Estimates for ideal, clean interfaces

[ML-predicted r2SCAN+rVV10] R-3c InF3 (0001)/P41212 SiO2 (101) interface: work of separation = 2 J/m²
[ML-predicted r2SCAN+rVV10] Fm-3m Rh(100) on Fm-3m NaCl(110) (remark: this method failed a lab check: work of separation): work of separation = 0.8 J/m²
[ML-predicted r2SCAN+rVV10] Pnma Nb2C (100)/P2/c MgWO4 (010) interface (remark: this method failed a lab check: work of separation): work of separation = 2.1 J/m²
[ML-predicted r2SCAN+rVV10] P63/mcm Sc5Si3(10-10) on P31c Si3N4(10-10) (remark: this method failed a lab check: work of separation): work of separation = 3.5 J/m²
[ML-predicted r2SCAN+rVV10] Pm-3n Nb3Ge(100) on Fm-3m Ag(110): work of separation = 2.8 J/m²
[ML-predicted r2SCAN+rVV10] P4/mmm TiAl (001)/P63/mmc Ti2GaN (10-10) interface: work of separation = 2.7 J/m²
[ML-predicted r2SCAN+rVV10] P42/mnm GeO2 (100)/P-4m2 Si3Ge (210) [diamond structure (310)] interface: work of separation = 1.1 J/m²
[ML-predicted r2SCAN+rVV10] P4/mmm Sr2Nb5O9 (001)/Pm-3m ScAl3 (111) interface: work of separation = 1.4 J/m²
[ML-predicted r2SCAN+rVV10] Tl (0001)/SnO2 (100) interface (remark: this method failed a lab check: a work of adhesion's change between two substrates): work of separation = 0.8 J/m²
[ML-predicted r2SCAN+rVV10] P63/mmc Hf(0001) on Pnma LaGaO3(100) (remark: this method failed a lab check: work of separation): work of separation = 3.5 J/m²
[ML-predicted r2SCAN+rVV10] Pnma NdRhO3 (100)/Pnma Sr2Ge (001) interface: work of separation = 2.5 J/m²
[ML-predicted r2SCAN+rVV10] P63/mmc Mo2GaC(0001) on Fm-3m ThN(111): work of separation = 3.7 J/m²
[ML-predicted r2SCAN+rVV10] C2/m HgCdO2 (010)/Cmcm CsCuO (110) interface: work of separation = 0.5 J/m²
[ML-predicted r2SCAN+rVV10] R-3m KYS2 (10-14)/Fm-3m BaF2 (110) interface: work of separation = 0.8 J/m²
[ML-predicted r2SCAN+rVV10] Pm-3m NbIr3(100) on P42/mnm MoO2(100): work of separation = 3 J/m²
[ML-predicted r2SCAN+rVV10] Fm-3m Co2MnSn (100)/Pnma SrSnO3 (010) interface (remark: this method failed a lab check: work of separation): work of separation = 2.8 J/m²
[ML-predicted r2SCAN+rVV10] Pm-3m VIr3 (110)/I4/m Hf5Te4 (100) interface: work of separation = 3.6 J/m²
[ML-predicted r2SCAN+rVV10] R-3m Sb (0001)/Fm-3m NaF (100) interface (remark: this method failed a lab check: work of separation): work of separation = 0.2 J/m²
[ML-predicted r2SCAN+rVV10] R-3c LaCuO3 (10-14)/Pnma SrTa2O6 (100) interface (remark: this method failed a lab check: work of separation): work of separation = 2.3 J/m²
[ML-predicted r2SCAN+rVV10] P21/m HfS3 (001)/Cmc21 Ge2ON2 (100) interface: work of separation = 0.4 J/m²
[ML-predicted r2SCAN+rVV10] NiAl (110)/Y2Si2O7 (110) interface (remark: this method failed a lab check: a work of adhesion's change between two substrates): work of separation = 1 J/m²
[ML-predicted r2SCAN+rVV10] Fm-3m TaC (100)/Immm K2PtS2 (001) interface (remark: this method failed a lab check: work of separation): work of separation = 0.4 J/m²
[ML-predicted r2SCAN+rVV10] P63/mmc AuSn (10-10)/Pnnm CrB4 (100) interface: work of separation = 2.9 J/m²
[ML-predicted r2SCAN+rVV10] Fm-3m LaSe(100) on Pnnm FeAs2(010) (remark: this method failed a lab check: work of separation): work of separation = 1.5 J/m²